A fitted model's guesses:

[an ML model of the study of adsorption in HSE06+D4 (starting from r²SCAN's structures)] TmTiZn(001) surface in P4/nmm: Cl adsorption energy (HSE06+D4) = -3.09 eV